Estimates from a network trained on simulations for real and hypothetical materials (not first-principles results)

With ML-HSE06 with spin–orbit coupling, we obtain for a Ge/AlxGa1−xAs (x = 0.5) heterostructure grown on InP(001) (remark: this method failed a lab check) a hole barrier from the first layer into the second of 0.80 eV. Calculations on the Rh(111)/LaAlO3(10−10) interface with ML-r²SCAN+rVV10 (remark: this method failed a lab check) yield a work of separation of 1.25 J/m². Calculations on the (112) surface of K6O in I4/mmm with ML-r2SCAN yield a surface energy of 0.10 J/m². With ML-r²SCAN+rVV10 with HSE06 band edges, we obtain for Ba2ZrO4(001) deposited on cubic GeTe(110), fit 2 a valence offset (film less substrate) of -2.27 eV.